Estimates, from a fitted model

Columns: ML-estimated band gap [electron volts]; ML-estimated thermal conductivity [W/m·K]; ML-estimated atomic volume [Å³ per atom]
Ga3LuSe6, 2.23, 0.91, 24.9
PbTe0.5335Zr0.0165Se0.35S0.1, 0.33, 0.98, 30.7
Cs2CuI2Cl2, 1.70, 0.481, 37.3
Rb2Te3Ag4, 1.01, 0.305, 29.8
Ba2As1.19Bi0.81Se5, 1.23, 0.476, 30.0
Na6AlNd3Te3S6, 2.45, 0.96, 26.1
Mo4H8N2S13, 1.91, 2.23, 17.97
B0.24In0.76As, 0.54, 5.3, 23.9
KZn2NCl2O3, 4.70, 1.35, 20.4
KCdAsSe3, 1.96, 0.65, 28.8
Cu2In2GeSe6, 1.28, 1.63, 24.3
P4Ni, 0.40, 12.0, 15.45
Y(InSe2)3, 1.27, 0.77, 26.4
SrAs2, 0.90, 1.23, 25.9
Ag2Pt0.9Ge0.1O2 (Immm, #71), 0.77, 1.33, 13.92
Sb2S0.86Se2.14, 1.26, 0.88, 26.3